Task: estimate the ML-r2SCAN+rVV10 result for amorphous Hf50W21Ti19Zr10 oxide (remark: a learned potential made the glass).
Answer: tensile modulus 104 GPa

Task: estimate the ML-r2SCAN+rVV10 result for amorphous Si43Ta34Al18Fe5 oxide (remark: a learned potential made the glass).
Answer: tensile modulus 73 GPa

Task: estimate the ML-r2SCAN+rVV10 result for non-crystalline Si-Al-Zr-O-N (cation ratio Si:Al:Zr = 59:22:19, N/(N+O) = 0.38) (remark: a learned potential made the glass).
Answer: tensile modulus 143 GPa

Q: What does ML-r²SCAN give for a-Co–Pb–Si (72 at.% Co, 18 at.% Pb and 10 at.% Si) (remark: a learned potential made the glass; the modulus is about 15% above a fully relaxed glass's)?
A: The tensile modulus is 89 GPa.

Task: estimate the ML-r2SCAN+rVV10 result for non-crystalline SnInSiOx (Sn:In:Si = 52:26:22) (remark: a learned potential made the glass).
Answer: tensile modulus 106 GPa

Task: estimate the ML-r2SCAN+rVV10 result for non-crystalline Hf-Al-O-N (cation ratio Hf:Al = 54:46, N/(N+O) = 0.14) (remark: a learned potential made the glass).
Answer: tensile modulus 161 GPa

Q: What does ML-r2SCAN+rVV10 give for non-crystalline NbGePbOx (Nb:Ge:Pb = 45:37:18) (remark: a learned potential made the glass)?
A: The tensile modulus is 52.2 GPa.

Q: What does ML-r2SCAN+rVV10 give for non-crystalline SnZrInAlOx (Sn:Zr:In:Al = 57:24:14:5) (remark: a learned potential made the glass)?
A: The tensile modulus is 129 GPa.

Task: estimate the ML-r²SCAN result for a-Zr–Ni–Mo (52 at.% Zr, 34 at.% Ni and 14 at.% Mo) (remark: a learned potential made the glass; the modulus is about 15% above a fully relaxed glass's).
Answer: tensile modulus 85 GPa

Q: What does ML-r2SCAN+rVV10 give for non-crystalline Ge–Sb–Se (43 at.% Ge, 10 at.% Sb and 47 at.% Se) (remark: a learned potential made the glass)?
A: The tensile modulus is 30.2 GPa.

Q: What does ML-r2SCAN+rVV10 give for non-crystalline aluminum titanium yttrium oxide (Ti/(Al+Ti+Y) = 0.07, Y/(Al+Ti+Y) = 0.06) (remark: a learned potential made the glass)?
A: The tensile modulus is 154 GPa.

Task: estimate the ML-r²SCAN result for a-Al–Ni–Bi (49 at.% Al, 39 at.% Ni and 12 at.% Bi) (remark: a learned potential made the glass; the modulus is about 15% above a fully relaxed glass's).
Answer: tensile modulus 95 GPa